Learned estimates of DFT results (not calculations)

[ML-r2SCAN] 3C-SiC(110) contacted by PdCoO2: interface energy = -2.0 J/m²